At the ML-r²SCAN+rVV10 with HSE06 band edges level, a bromine dopant on a sulfur site in TiS3 (titanium trisulfide) (P21/m, no. 11) (remark: further charges may be stable) shows a (+1/0) level relative to the valence band maximum of 1.0 eV.
According to ML-r²SCAN with HSE06 band edges, interstitial Te in YAlTe3 (Ama2) (remark: further charges may be stable) has a (+1/0) level relative to the valence band maximum of 0.3 eV.
According to ML-DD-RSH-CAM, a bromine vacancy in Rb3Gd2Re2Br17 (P21/c, no. 14) (remark: further charges may be stable) has a (+1/0) level relative to the valence band maximum of 2.3 eV.
According to ML-r²SCAN+rVV10 with HSE06 band edges, interstitial oxygen in YAl(BO3)2 (Ibam, no. 72) (remark: further charges may be stable) has a (+1/0) level relative to the valence band maximum of 0.7 eV.
According to ML-HSE06, a fluorine dopant on an oxygen site in Sr7Ru6O21 (R3, no. 146) (remark: further charges may be stable) has a (+1/0) level relative to the valence band maximum of 1.2 eV.
According to ML-HSE06, a hydrogen dopant on an oxygen site in AgCd2AlO4 (I-42m, no. 121) (remark: further charges may be stable) has a (+1/0) level relative to the valence band maximum of 1.3 eV.
According to ML-DD-RSH-CAM, interstitial aluminum in Sr3Al2F12 (Pnnm, no. 58) (remark: further charges may be stable) has a (+1/0) level relative to the valence band maximum of 9.0 eV.
At the ML-r²SCAN with HSE06 band edges level, a gallium dopant on a cadmium site in BaLa2CdSe5 (I4/mcm, no. 140) (remark: further charges may be stable) shows a (+1/0) level relative to the valence band maximum of 1.8 eV.
According to ML-DD-RSH-CAM, an oxygen vacancy in Gd2RuO5 (Pnma, no. 62) (remark: further charges may be stable) has a (+1/0) level relative to the valence band maximum of 2.1 eV.
At the ML-r²SCAN with HSE06 band edges level, C on O's site in Ca4Ta2O9 (P21/c) (remark: further charges may be stable) shows a (+1/0) level relative to the valence band maximum of 3.2 eV.
At the ML-HSE06 level, a chlorine dopant on a sulfur site in NdPS (Pnma, no. 62) (remark: further charges may be stable; 4f levels left out) shows a (+1/0) level relative to the valence band maximum of 0.7 eV.
At the ML-r²SCAN with HSE06 band edges level, Si on Cd's site in CdSiO3 (C2/c) (remark: further charges may be stable) shows a (+1/0) level relative to the valence band maximum of 4.0 eV.